Crystal; Space group; System; Theory; Remark; Result
ZrSiTe4; Cmc21; Al on Zr's site, in the growth that favours it most; ML-r2SCAN+rVV10 with HSE06 band edges; further charges may be stable; formation energy for E_F in the middle of the band gap 0.45 eV
CaP₄Si₂Sr; I4̄, #82; point defect Cdᵢ; an ML model of the study of a defect (r2SCAN+rVV10, against HSE06's band edges); further charges may be stable; E_f(defect) at E_F = (E_V + E_C)/2 for the most favorable chemical potentials 2.20 eV